# Machine-learning estimates for real and hypothetical materials

We ran ML-r2SCAN on Re8OsPt in P-3m1 and found that its states at Fermi level is 0.67 per eV per atom.
When Hf18Sn15Sb6Pb in Imm2 is calculated with ML-r2SCAN, the states at Fermi level is 0.349 per eV per atom.